Estimated by a model fitted to DFT

Within estimated r2SCAN+rVV10, Pm-3m Sc3InN(110) on Fddd Sc2S3(001) (remark: this method failed a lab check: work of separation) is found to have an ideal work of separation (W_sep) of 1.6 J m⁻². Within estimated r2SCAN+rVV10, YAlO3(110) deposited on Sr3P2O8(0001) is found to have an ideal work of separation (W_sep) of 1.3 J m⁻². Within estimated r2SCAN+rVV10, R-3m CuRhO2(10-11) on C2/m Ga2O3(100) is found to have an ideal work of separation (W_sep) of 1.4 J m⁻². Within estimated r2SCAN+rVV10, Pnma BaCO3(001) on I-42d CuGaS2(103) is found to have an ideal work of separation (W_sep) of 0.4 J m⁻². Pnma FeB(210) on Fm-3m NaBr(100) was studied in estimated r2SCAN+rVV10 (remark: this method failed a lab check: work of separation), where its ideal work of separation (W_sep) equals 0.6 J m⁻². V5Si3(101) deposited on Zr3Al3C5(0001) was studied in estimated r2SCAN+rVV10, where its ideal work of separation (W_sep) equals 3.2 J m⁻². Within estimated r2SCAN+rVV10, P63/mmc Ru(0001) on P-3m1 Mg3Sb2(0001) (remark: this method failed a lab check: work of separation) is found to have an ideal work of separation (W_sep) of 2 J m⁻². Within estimated r2SCAN+rVV10, Pm-3m ZrRu(100) on Fm-3m PaN(100) is found to have an ideal work of separation (W_sep) of 3.9 J m⁻². Within estimated r2SCAN+rVV10, Zr(10-10) deposited on Sb(0001) is found to have an ideal work of separation (W_sep) of 2.3 J m⁻². Within estimated r2SCAN+rVV10, Re(0001) on top of B-terminated MgB2(0001) (remark: this method has passed no lab check, and failed one on pairs that react) is found to have a separation work of 6 J m⁻². Fm-3m Au(100) on Pnma SrRuO3(010) was studied in estimated r2SCAN+rVV10, where its ideal work of separation (W_sep) equals 1.4 J m⁻². InS(100) deposited on SrMoO4(001) was studied in estimated r2SCAN+rVV10, where its ideal work of separation (W_sep) equals 0.3 J m⁻². Within estimated r2SCAN+rVV10, hexagonal Co(0001) deposited on MoSi2(001) is found to have an ideal work of separation (W_sep) of 3.9 J m⁻². Cr3C(010) deposited on BeO(10-10) was studied in estimated r2SCAN+rVV10 (remark: this method failed a lab check: work of separation), where its ideal work of separation (W_sep) equals 2.7 J m⁻². Ti3AlC2(0001) deposited on c-BN(110) was studied in estimated r2SCAN+rVV10 (remark: this method failed a lab check: work of separation), where its ideal work of separation (W_sep) equals 3.8 J m⁻². Pm-3m MgAu(110) on I41md NbP(103) was studied in estimated r2SCAN+rVV10, where its ideal work of separation (W_sep) equals 1.8 J m⁻². CoGe2(111) deposited on LiPb(10-11) was studied in estimated r2SCAN+rVV10, where its ideal work of separation (W_sep) equals 1.4 J m⁻². Within estimated r2SCAN+rVV10, tetragonal MoO2(001) deposited on Lu(0001) is found to have an ideal work of separation (W_sep) of 4 J m⁻². Within estimated r2SCAN+rVV10, Fm-3m Ba2MgWO6(100) on P-4m2 InGaP2(001) [zincblende (100)] is found to have an ideal work of separation (W_sep) of 1.5 J m⁻². Li(100) deposited on Fe2B(101) was studied in estimated r2SCAN+rVV10, where its ideal work of separation (W_sep) equals 2.4 J m⁻². Within estimated r2SCAN+rVV10, Pm-3m Ni3Ge(100) on Pbcn Mo2C(101) is found to have an ideal work of separation (W_sep) of 4.8 J m⁻². Within estimated r2SCAN+rVV10, Au(110) deposited on Na2S(111) (remark: this method failed a lab check: work of separation) is found to have an ideal work of separation (W_sep) of 0.9 J m⁻². Within estimated r2SCAN+rVV10, Ti3Al(10-10) deposited on LuPO4(110) (remark: this method failed a lab check: work of separation) is found to have an ideal work of separation (W_sep) of 1.5 J m⁻². Within estimated r2SCAN+rVV10, Fm-3m YSe(100) on I4/mcm CuAl2(110) is found to have an ideal work of separation (W_sep) of 1.6 J m⁻². Within estimated r2SCAN+rVV10, Pnma SrHfO3(001) on Pm-3m CsCl(110) is found to have an ideal work of separation (W_sep) of 0.8 J m⁻². Within estimated r2SCAN+rVV10, Y3Ge5(001) deposited on Mo3B2(100) is found to have an ideal work of separation (W_sep) of 3 J m⁻². R-3c LaAlO3(01-12) on Pm-3m Sr3BiN(100) was studied in estimated r2SCAN+rVV10, where its ideal work of separation (W_sep) equals 2.1 J m⁻². Within estimated r2SCAN+rVV10, V3S(110) deposited on TaRu(110) is found to have an ideal work of separation (W_sep) of 3.8 J m⁻². BaS3(001) deposited on ZnO2H2(001) was studied in estimated r2SCAN+rVV10, where its ideal work of separation (W_sep) equals 0.8 J m⁻². BaPbO3(100) deposited on SiO2(100) [P41212] was studied in estimated r2SCAN+rVV10, where its ideal work of separation (W_sep) equals 2.8 J m⁻². Within estimated r2SCAN+rVV10, VP(10-10) deposited on SnSe(100) [Pnma] (remark: this method failed a lab check: work of separation) is found to have an ideal work of separation (W_sep) of 0.5 J m⁻². MoC(10-10) deposited on OsAl2(110) was studied in estimated r2SCAN+rVV10 (remark: this method failed a lab check: work of separation), where its ideal work of separation (W_sep) equals 4 J m⁻².